Estimated by a model fitted to DFT

At the estimated HSE06 level, K on Al's site next to a vacancy of N in wurtzite AlN (remark: shallow levels aren't counted) shows a depth of the -1/-2 level below the CBM of 0.3 eV.